{"compound": "cadmium rhodium oxide Cd2RhO4", "space_group": "Imma", "system": "(1 0 1) facet", "method": "ML-r²SCAN", "work function φ [eV]": 4.0}
{"compound": "gold germanide AuGe", "space_group": "P63/mmc", "method": "ML-PBEsol + spin-orbit coupling", "resistivity ρ at 300 K [micro-ohm cm]": 20}
{"compound": "a-HfO2/La3Si interface", "method": "ML-r²SCAN", "remark": "a learned potential made the glass; this method failed a lab check", "EWF [eV]": 3.3}
{"compound": "SrSc2Si3Ag2Se3S8", "space_group": "P21", "method": "ML-r2SCAN+rVV10", "remark": "without LO-TO splitting", "ω_max(Γ) [cm^-1]": 564}
{"compound": "Pd3FeIr2", "space_group": "Pmm2", "system": "(121) surface", "method": "ML-r²SCAN", "work function φ [eV]": 5.2}
{"compound": "Ti3Au/SiGe (100) interface", "method": "ML-r2SCAN with HSE06 band edges", "remark": "this method failed a lab check", "electron barrier height [eV]": 0.5}
{"compound": "ScMgRh2IrZn", "space_group": "P3m1", "method": "ML-r²SCAN", "bulk modulus B [GPa]": 167}
{"compound": "KMgAlGaSb3", "space_group": "P-1", "method": "ML-r2SCAN+rVV10", "remark": "without LO-TO splitting", "ω_max(Γ) [cm^-1]": 329}
{"compound": "potassium chromium selenide K2Cr2Se3", "space_group": "C2/c", "method": "ML-r2SCAN+rVV10", "bulk modulus B [GPa]": 29}
{"compound": "LaMg2", "space_group": "Cmce", "system": "La and Mg on each other's sites, charge: 0", "method": "ML-r2SCAN+rVV10", "swap energy ΔE_swap for two nearby atoms [eV]": 1.0}
{"compound": "LaCoAsO6", "space_group": "C2", "system": "N replacing O, under the most favorable growth conditions for the defect", "method": "ML-r2SCAN with HSE06 band edges", "remark": "further charges may be stable", "E_form (E_F at midgap) [eV]": 3.9}
{"compound": "Mg4In2FeP2N9", "space_group": "P1", "system": "Li on Mg's site", "method": "ML-r2SCAN with HSE06 band edges", "remark": "further charges may be stable", "charge-state transition level (-/0) referenced to the VBM [eV]": 0.9}
{"compound": "lanthanum rhodium platinum nitride La6Rh2PtN", "space_group": "R3", "method": "ML-r²SCAN", "plasma energy [eV]": 1.8}
{"compound": "single-layer WSe2/a-Y0.6Dy0.4O1.29N0.14 interface", "method": "ML-r2SCAN with hybrid band edges", "remark": "a learned potential made the glass; this method failed a lab check; 4f levels left out", "conduction band offset E_c(Y0.6Dy0.4O1.29N0.14) − E_c(WSe2) [eV]": 2.6}
{"compound": "LaGaN2", "space_group": "I-42d", "method": "ML-r²SCAN", "remark": "without LO-TO splitting", "ω_max(Γ) [cm^-1]": 638}
{"compound": "lanthanum scandium copper selenide LaScCu6Se6", "space_group": "R-3", "method": "ML-r²SCAN", "hole effective mass m_h* [m_e]": 0.6}
{"compound": "single-layer GaTe in contact with TaN (100)", "method": "ML-r2SCAN+rVV10", "work of separation without relaxation [J m⁻²]": 1.3}
{"compound": "Ir", "space_group": "Fm-3m", "system": "Co at infinite dilution", "method": "ML-r²SCAN", "impurity solution energy relative to its pure element [eV]": 0.1}
{"compound": "ScIn12GeIr10", "space_group": "C2/c", "method": "ML-r²SCAN", "estimated E_gap [eV]": 0.0}
{"compound": "molybdenum-hafnium-boron glass (33 at.% Mo, 12 at.% Hf and 55 at.% B, density 1.526 g/cm³)", "method": "ML-r2SCAN+rVV10", "remark": "a learned potential made the glass", "formation energy [eV per atom]": -0.1}
{"compound": "Mo alloyed with N (T = 550 K)", "method": "ML-r²SCAN", "ΔG_seg at grain boundaries [eV]": -2.2}
{"compound": "double-layer TaFeTe3", "method": "ML-r2SCAN+rVV10", "remark": "this method failed a lab check", "work of separation W_sep [J m⁻²]": 0.33}
{"compound": "Rh-Cu-Ga compound Rh3CuGa4", "space_group": "I4/mmm", "method": "ML-r²SCAN", "estimated E_gap [eV]": 0.0}
{"compound": "sodium nickel titanium oxide Na2NiTiO6", "space_group": "P-31c", "method": "ML-HSE", "estimated E_gap [eV]": 2.5}